Estimates, from a fitted model

ML-estimated polycrystalline shear modulus [GPa]
Fe2.63Al0.184Ge0.046O4 | 69
Tm2CO | 100
Nd5Gd3S12 | 37.1
Ir0.4Tl0.6 | 36.5
LuSbO4 | 72
Mn5Tl4FeClO15 | 42.3
ordered ZnSiAs1.5P0.5 | 47.6
Ni2.736Ga0.304Rh0.88Nb0.08 | 83
In2Te2SbAg | 16.0
CuFe2F6 | 30.0
hexagonal Ti2BS [P63/mmc] | 109
Ba0.92Ni4Sb9.5Sn2.5 | 41.5
hexagonal Mo2Al2C [P63/mmc] | 98
Ca2ScC0.56N0.44 | 19.6
K2Na2TiCl8 | 7.8
Ba0.42Ni4Sb6.99Sn5.01 | 44.6
Na3SrAs3F20 | 9.3
Rb3V3Bi2O12 | 17.9
B2Ru5O [I4/mcm] | 115
Ba3Mg3AlSb5 | 22.5
PdCoFe | 64
HfMg2W2 | 57
Tm1.34Ca3.66Ge4 | 37.3
Co22H12S2 | 74
Ba0.92Ni4Sb6.53Sn5.47 | 45.6
Ir6SiSn7Zr | 63
FeGa1.59Al1.41 [P42/mnm] | 72
Sn0.95Pb0.05O2 | 98
Sr3NdInO6 | 54
Sm2CaFe2O7 | 75
Sc2ZnO4 | 78
hexagonal CrSbRh [P-62m] | 49.5